Cmcm YSi(001) on P42/mnm MgF2(100) | ML-r2SCAN+rVV10 | interface dipole -0.48 eV
Y3TaCu12 [P4/mmm] | ML-r2SCAN | lowest plasmon frequency 13.4 eV